Estimates for ideal, clean interfaces

surrogate r2SCAN+rVV10 predicts that Fm-3m Cu(100)/I-42d CaGeN<sub>2</sub>(001) (remark: this method failed a lab check: work of separation) has an interfacial work of separation of 1.9 J/m².

surrogate r2SCAN+rVV10 gives Pm-3m Ti3InN(110) on Fm-3m AcH2(110) an interfacial work of separation of 2.3 J/m².

surrogate r2SCAN+rVV10 predicts that Fm-3m Co(111)/I4/mmm TiAl<sub>3</sub>(101) has an interfacial work of separation of 3.6 J/m².

surrogate r2SCAN+rVV10 predicts that Fm-3m Cu(100)/P2<sub>1</sub>3 RhSi(100) has an interfacial work of separation of 2.9 J/m².

surrogate r2SCAN+rVV10 predicts that Au(001) on a SrO(001) substrate (remark: this method failed a lab check: a work of adhesion's change between two substrates) has an interfacial work of separation of 0.9 J/m².

surrogate r2SCAN+rVV10 predicts that Fm-3m Th(111) on R-3m BaGeF6(11-20) (remark: this method failed a lab check: work of separation) has an interfacial work of separation of 1.1 J/m².

surrogate r2SCAN+rVV10 gives C2/m As<sub>2</sub>Te<sub>3</sub>(201)/Pm-3m CsCl(110) an interfacial work of separation of 0.2 J/m².

surrogate r2SCAN+rVV10 predicts that P-6m2 TaN(10-11)/Fm-3m CoSi<sub>2</sub>(111) has an interfacial work of separation of 3.6 J/m².